Estimated by a model fitted to DFT

With ML-HSE06, we obtain for the Hf_Ga-Sn_Ga pair in wurtzite GaN (remark: shallow levels aren't counted) a +1/0 thermodynamic level (from VBM) of 3.17 eV.

With ML-estimated HSE06, we obtain for Li replacing a Hf atom paired with Ta on the Hf site in monoclinic HfO2 (remark: shallow levels aren't counted) a -2/-3 ionization level above the VBM of 5.27 eV.

With surrogate HSE06, we obtain for Cr on C's site next to Sn on C's site in cubic diamond (C) (remark: shallow levels aren't counted) a location of ε(+2/+1) above the valence band edge of 1.3 eV.

With ML-estimated HSE06, we obtain for a single Se atom replacing O paired with a single Fe interstitial at nearest-neighbour distance in m-ZrO2 (remark: shallow levels aren't counted) a -1/-2 thermodynamic level (from VBM) of 5.04 eV.

Calculations on Ti on the Al site paired with a K interstitial in α-Al2O3 with ML-HSE06 (remark: shallow levels aren't counted) yield a +1/0 ionization level above the VBM of 5.49 eV.

With ML-HSE06, we obtain for As on O's site next to Si on O's site in beta-Ga2O3 in C2/m (remark: shallow levels aren't counted) a transition level above valence band (+1/-1) of 2.98 eV.

Calculations on interstitial Mn next to interstitial Na in silicon with ML-estimated HSE06 (remark: shallow levels aren't counted) yield a (+1/0) level measured from the valence band maximum of 1.06 eV.

With ML-predicted HSE06, we obtain for Re occupying one In site paired with substitutional Be on the Ga site at nearest-neighbour distance in InGaZnO4 in P2/m (an ordered alloy) (remark: shallow levels aren't counted) a +2/+1 thermodynamic level (from VBM) of 2.08 eV.

With estimated HSE06, we obtain for a complex of substitutional beryllium on the indium sublattice and substitutional bromine on the oxygen sublattice in bixbyite In2O3 in Ia-3 (remark: shallow levels aren't counted) a E(+3/+2) − E_VBM of 0.44 eV.

With ML-estimated HSE06, we obtain for interstitial Ni in the first coordination shell of a single Si vacancy in 4H-SiC (remark: shallow levels aren't counted) a transition level above valence band (-2/-3) of 3.09 eV.

With ML-HSE06, we obtain for C on Si's site next to Mg on Si's site in β-Si3N4 (remark: shallow levels aren't counted) a ε(+1/0) above the valence band maximum of 0.38 eV.

Calculations on the first-neighbour pair formed by Li occupying one Hf site and substitutional C on the O site in HfZrO4 in Pc (an ordered alloy) with ML-predicted HSE06 (remark: shallow levels aren't counted) yield an energy of the +5/+3 transition above the valence band top of 1.11 eV.